formula & space group & functional & elastic constant (C11) [GPa] \\
\hline
Zr2ZnGe2 & C2/m & ML-r²SCAN & 221 \\
tetragonal YHfInGa3Cu2Pt2 & #115 & ML-r²SCAN & 196 \\